Learned estimates of DFT results for materials that may not exist:

ML-HSE run on MgCdS2 (Pna21) finished: estimated bandgap energy = 3.32 eV